a-La–Sb–Te (40 at.% La, 17 at.% Sb and 43 at.% Te); ML-r2SCAN with HSE06's shift (remark: a learned potential made the glass; this method failed a lab check); predicted Tauc gap: 1.59 eV
amorphous Al69Si22Sr9 oxide; ML-r2SCAN with HSE06's shift (remark: a learned potential made the glass; this method failed a lab check); predicted Tauc gap: 5.87 eV
amorphous silicon phosphorus titanium zirconium oxide (P/(Si+P+Ti+Zr) = 0.15, Ti/(Si+P+Ti+Zr) = 0.13, Zr/(Si+P+Ti+Zr) = 0.07); ML-r2SCAN with HSE06's shift (remark: a learned potential made the glass; this method failed a lab check); predicted Tauc gap: 4.79 eV
amorphous silicon yttrium titanium oxide (Y/(Si+Y+Ti) = 0.23, Ti/(Si+Y+Ti) = 0.08); ML-r2SCAN with HSE06's shift (remark: a learned potential made the glass; this method failed a lab check); predicted Tauc gap: 4.75 eV
amorphous La48Zr45Cu7 oxide; ML-r2SCAN with HSE06's shift (remark: a learned potential made the glass; this method failed a lab check); predicted Tauc gap: 4.70 eV
a-HfLaON (24.9 at.% Hf, 13.4 at.% La, 45 at.% O and 16.6 at.% N); ML-r2SCAN with HSE06's shift (remark: a learned potential made the glass; this method failed a lab check); predicted Tauc gap: 3.64 eV
amorphous Ag16Ge8Se60S16; ML-r2SCAN with HSE06's shift (remark: a learned potential made the glass; this method failed a lab check); predicted Tauc gap: 0.95 eV
amorphous Si89Co11 oxynitride with 52% N; ML-r2SCAN with HSE06's shift (remark: a learned potential made the glass; this method failed a lab check); predicted Tauc gap: 4.06 eV
a-In–Si–Te–S (14 at.% In, 10 at.% Si, 23 at.% Te and 53 at.% S); ML-r2SCAN with HSE06's shift (remark: a learned potential made the glass; this method failed a lab check); predicted Tauc gap: 1.04 eV
amorphous Ti57Zr31Mo12 oxide; ML-r2SCAN with HSE06's shift (remark: a learned potential made the glass; this method failed a lab check); predicted Tauc gap: 3.98 eV
a-SiHfON (23.1 at.% Si, 15.4 at.% Hf, 30.8 at.% O and 30.8 at.% N); ML-r2SCAN with HSE06's shift (remark: a learned potential made the glass; this method failed a lab check); predicted Tauc gap: 3.98 eV
amorphous silicon germanium aluminum oxide (Ge/(Si+Ge+Al) = 0.12, Al/(Si+Ge+Al) = 0.1); ML-r2SCAN with HSE06's shift (remark: a learned potential made the glass; this method failed a lab check); predicted Tauc gap: 6.11 eV
amorphous silicon calcium zirconium oxide (Ca/(Si+Ca+Zr) = 0.28, Zr/(Si+Ca+Zr) = 0.07); ML-r2SCAN with HSE06's shift (remark: a learned potential made the glass; this method failed a lab check); predicted Tauc gap: 6.00 eV
amorphous B86Ni14 oxide; ML-r2SCAN with HSE06's shift (remark: a learned potential made the glass; this method failed a lab check); predicted Tauc gap: 5.78 eV
a-Ge–Sb–S (9 at.% Ge, 27 at.% Sb and 64 at.% S); ML-r2SCAN with HSE06's shift (remark: a learned potential made the glass; this method failed a lab check); predicted Tauc gap: 2.09 eV
amorphous silicon titanium oxide (Si₀.₇Ti₀.₃O₂); ML-r2SCAN with HSE06's shift (remark: a learned potential made the glass; this method failed a lab check); predicted Tauc gap: 4.83 eV
a-Sn–Ge–Sb–Te (8 at.% Sn, 5 at.% Ge, 5 at.% Sb and 82 at.% Te); ML-r2SCAN with HSE06's shift (remark: a learned potential made the glass; this method failed a lab check); predicted Tauc gap: 0.37 eV
amorphous Zr87B7Zn6 oxynitride with 34% N; ML-r2SCAN with HSE06's shift (remark: a learned potential made the glass; this method failed a lab check); predicted Tauc gap: 3.32 eV
amorphous tantalum niobium titanium oxide (Nb/(Ta+Nb+Ti) = 0.38, Ti/(Ta+Nb+Ti) = 0.06); ML-r2SCAN with HSE06's shift (remark: a learned potential made the glass; this method failed a lab check); predicted Tauc gap: 4.30 eV
a-Ge–Sb–Te (5 at.% Ge, 6 at.% Sb and 89 at.% Te); ML-r2SCAN with HSE06's shift (remark: a learned potential made the glass; this method failed a lab check); predicted Tauc gap: 0.48 eV
amorphous silicon zirconium hafnium oxide (Si₀.₅₃Zr₀.₃₈Hf₀.₀₉O₂); ML-r2SCAN with HSE06's shift (remark: a learned potential made the glass; this method failed a lab check); predicted Tauc gap: 5.66 eV
amorphous silicon yttrium oxide (Y/(Si+Y) = 0.34); ML-r2SCAN with HSE06's shift (remark: a learned potential made the glass; this method failed a lab check); predicted Tauc gap: 6.52 eV
amorphous aluminum hafnium lead oxide (Hf/(Al+Hf+Pb) = 0.33, Pb/(Al+Hf+Pb) = 0.31); ML-r2SCAN with HSE06's shift (remark: a learned potential made the glass; this method failed a lab check); predicted Tauc gap: 3.69 eV
a-SiTaON (24.5 at.% Si, 11.5 at.% Ta, 36.5 at.% O and 27.5 at.% N); ML-r2SCAN with HSE06's shift (remark: a learned potential made the glass; this method failed a lab check); predicted Tauc gap: 3.64 eV
a-In–Ge–P–Se (18 at.% In, 17 at.% Ge, 11 at.% P and 54 at.% Se); ML-r2SCAN with HSE06's shift (remark: a learned potential made the glass; this method failed a lab check); predicted Tauc gap: 1.32 eV
amorphous yttrium magnesium germanium oxide (Mg/(Y+Mg+Ge) = 0.04, Ge/(Y+Mg+Ge) = 0.03); ML-r2SCAN with HSE06's shift (remark: a learned potential made the glass; this method failed a lab check); predicted Tauc gap: 5.09 eV
amorphous Mo41Se38Te21; ML-r2SCAN with HSE06's shift (remark: a learned potential made the glass; this method failed a lab check); predicted Tauc gap: 1.65 eV
amorphous Sb24As36Te40; ML-r2SCAN with HSE06's shift (remark: a learned potential made the glass; this method failed a lab check); predicted Tauc gap: 0.57 eV
amorphous zirconium phosphorus sodium oxide (P/(Zr+P+Na) = 0.34, Na/(Zr+P+Na) = 0.27); ML-r2SCAN with HSE06's shift (remark: a learned potential made the glass; this method failed a lab check); predicted Tauc gap: 5.62 eV
amorphous Ga37Te48Se15; ML-r2SCAN with HSE06's shift (remark: a learned potential made the glass; this method failed a lab check); predicted Tauc gap: 1.03 eV
a-Ge–Te–Se (40 at.% Ge, 46 at.% Te and 14 at.% Se); ML-r2SCAN with HSE06's shift (remark: a learned potential made the glass; this method failed a lab check); predicted Tauc gap: 0.51 eV
amorphous tantalum tungsten aluminum oxide (W/(Ta+W+Al) = 0.38, Al/(Ta+W+Al) = 0.2); ML-r2SCAN with HSE06's shift (remark: a learned potential made the glass; this method failed a lab check); predicted Tauc gap: 4.26 eV